Rough figures, taken from calculations and perturbed at random

At the approximate HSE06 level, the F_O-Ga_Al complex in θ-Al2O3 shows a +1/-1 level relative to the VBM of 5.15 eV.

According to approximate HSE06, C on O's site next to a vacancy of O in HfO2 (space group Pca21) (remark: the host may rearrange around C_O–v_O(+8); C_O–v_O(+8) may not be converged; the host may rearrange around C_O–v_O(+6); C_O–v_O(+6) may not be converged) has an energy of the +8/+6 transition above the valence band top of 1.69 eV.

At the approximate HSE06 level, the N_C-V_C pair in 4H-SiC shows a +2/+1 charge-state transition energy above the VBM of 1.07 eV.

At the approximate HSE06 level, Al at a site normally held by Zr as a nearest neighbour of Y occupying one Zr site in HfZrO4 (space group Pc) (an ordered alloy) (remark: the host may rearrange around Al_Zr–Y_Zr(+1)) shows a transition level for +1/0 relative to the VBM of 0.7 eV.

At the approximate HSE06 level, arsenic substituting for nitrogen in wurtzite AlN (remark: As_N can rearrange into a lower defect) shows a transition level above valence band (+1/0) of 1.48 eV.

At the approximate HSE06 level, the Mn_Ga-V_Ga pair in wurtzite GaN shows a location of ε(+1/0) above the valence band edge of 1.24 eV.

At the approximate HSE06 level, a nearest-neighbor pair of a Si atom occupying a Zr site and La substituting for Zr in m-ZrO2 (remark: the host may rearrange around La_Zr–Si_Zr(+1)) shows a thermodynamic +1/0 level above the valence band of 0.9 eV.